A Mg dopant on an Al site in mullite-type Bi2Al4O9 (at the defect's most favorable μ limit) was studied in ML-r2SCAN with HSE06 band edges (remark: further charges may be stable), where its formation energy with the Fermi level at midgap equals 0.48 eV. Sr vacancy diffusion in SrNiSi4O10 (space group P4/ncc) (ion charge: 2, path: the easiest) was studied in ML-HSE06 on a learned potential's paths, where its migration energy barrier equals 2.69 eV. Within ML-r2SCAN+rVV10, I4/mcm SrS2(001) on Fm-3m NiSi2(111) (remark: this method failed a lab check) is found to have an ideal work of separation (W_sep) of 1.59 J/m². SrAl2CdSi4P8 (space group P1) was studied in ML-DD-RSH-CAM with spin-orbit coupling, where its predicted electronic band gap equals 1.53 eV. Within ML-r2SCAN+rVV10, MnFe2S4(110) surface (space group Pmn2_1) is found to have a γ_surf of 0.53 J/m². Within ML-DFT (r2SCAN), Li5BSe3S (space group Pmmn) (at 300 K) is found to have an isotopically pure lattice thermal conductivity of 2.61 W/(m K). BaSe2O7(20-1) surface (space group P2_1) was studied in an ML model of the study of adsorption in HSE06 (starting from r2SCAN's structures), where its ΔE_ads(NH3) at the HSE06 level equals -1.15 eV. 3C-SiC(001) covered by Sc5Sn3 was studied in ML-r2SCAN with HSE06 band edges (remark: this method failed a lab check), where its electron injection barrier equals 0.28 eV.